Estimates, from a fitted model

For each compound: ML-estimated bulk modulus [GPa]; ML-estimated point of fusion [K]; ML-estimated thermal conductivity [W/mK]; ML-estimated θ_D [K]
Ba0.5Sr0.5O, 82 2293 2.45 341
TiNiF6, 19.6 1014 3.07 398
Ba3Cr2(SiO4)3, 109 1988 2.88 456
Li2TiSeO6, 87 1149 2.82 571
TaVMo, 232 2438 47.7 326
MgGeP2, 71 1318 21.5 400
Sm2SrGa2O7, 159 1861 2.81 496
Ho3Ta3Rh2Se3S12, 57 1468 2.19 233
ErS2, 93 1843 2.57 305
Ni6Ge, 191 1429 28.1 426
Si0.95C0.05, 102 1532 35.7 637
Fe7Ru3, 198 1697 37.1 468
MgHfO3, 172 2440 7.2 529
La2Ir2O7, 179 1832 3.16 391
La2N3, 104 1660 3.09 325
YAg3Se3, 55 1284 0.486 191
Bi2V2O7, 97 1435 1.42 339
BGaMo, 223 1813 27.3 556
AgCr(GeO3)2, 119 1525 2.80 417
GdK3(MnO3)2 (C2/m), 84 1597 2.02 400
Y3GaH6, 78 1411 23.3 464
Sr4Al2N, 37.3 1099 2.93 248
Ho5Ni2Sn, 64 1342 3.72 214
CaYb2Co4Si2O14, 186 1787 3.91 542
NiPdP, 174 1266 13.4 267
CuO3, 29.9 589 8.4 329
EuPd3B0.096Se0.384, 119 1519 15.4 215
CaF7LiMg2, 79 1219 3.15 525
Be3Al2Ge6O18, 154 1805 7.6 602
NaSrF3, 55 1306 2.86 391
AsO, 15.5 645 3.71 219
Sr2NiGe3, 56 1294 10.8 273